Output of a DFT surrogate for possibly hypothetical materials

[ML-r²SCAN] CaCu2AlS4 (I-42m): plasma frequency = 1.72 eV
[ML-r²SCAN] Ba2Ti5Pt5 (No. 47): plasma frequency = 2.83 eV
[ML-r2SCAN+rVV10] SnBi3Sb4 (No. 38): plasma frequency = 4.85 eV
[ML-r²SCAN] Sm4AsN3 (No. 12): plasma frequency = 0.72 eV
[ML-r²SCAN] Ni2HfGe (I4/mcm): plasma frequency = 3.17 eV
[ML-r²SCAN] ZrNiSi2 (Pbam): plasma frequency = 2.53 eV
[ML-r²SCAN] Sr3ZnBi3Pd5 (No. 194): plasma frequency = 3.39 eV
[ML-r²SCAN] Al7Te3Pd7Rh3 (No. 26): plasma frequency = 3.12 eV
[ML-r²SCAN] Mg2Zr2TeS3 (No. 82): plasma frequency = 1.26 eV
[ML-r²SCAN] Y2Zn17 (No. 166): plasma frequency = 4.43 eV
[ML-r²SCAN] Rh2Mn (No. 174): plasma frequency = 2.97 eV
[ML-r²SCAN] La8RhZn2 (Fm-3m): plasma frequency = 2.49 eV